Estimates from a network trained on simulations for materials that may not exist:

Rb10Ba2MnAg3O8 (21-31) (P-6) by ML-r2SCAN -> work function Φ 1.9 eV
Au8In3 (P21/m), (105) surface by ML-r2SCAN -> work function Φ 4.7 eV